Estimates, from a fitted model

Columns: ML-estimated energy gap [electronvolts]; ML-estimated total thermal conductivity [W m⁻¹ K⁻¹]; ML-estimated average atomic volume [Å³]
RbCu2PS10 is 1.87 1.1 23.3
Ga$_{1.86}$Fe$_{0.14}$O$_{3}$ (C2/m, no. 12) is 3.97 8 10.60
YVMo$_{0.4}$Se$_{1.6}$O$_{8}$ is 2.44 1.7 13.05
MnCa$_{2}$Ge$_{2}$S$_{6}$O is 3.10 1.3 22.0
CrH$_{3}$ (chromium trihydride) is 2.46 17 6.75
Rb$_{2}$Al$_{4}$Te$_{7}$ is 2.19 1.0 34.8
GaNdO$_{4}$Sn is 3.08 2.0 14.76
LiClO$_{3}$ (lithium chlorate) is 8.09 1.7 12.67
Ce$_{0.6}$La$_{0.4}$O$_{2}$C$_{2}$ (P4/mbm, no. 127) is 2.77 3.1 14.08
Mg$_{0.28}$Cd$_{0.72}$Se is 2.39 3.1 27.4
PrV$_{2}$YO$_{8}$ is 3.41 6.3 14.01
Zr$_{7}$Pr$_{6}$Ca$_{2}$Se$_{2}$O$_{23}$ is 3.61 1.6 14.70
Bi$_{1.5}$La$_{0.5}$S$_{3}$ is 0.95 0.64 25.2
B$_{0.98}$C$_{0.02}$N is 5.97 150 7.68
Ba2CaMoS6 is 1.37 0.9 25.2
ordered Ca$_{0.2}$Sr$_{0.8}$S is 4.10 5.4 26.3